Estimates, from a fitted model

We take the ML-estimated Poisson's ratio of TmCo6Sn6 to be 0.25.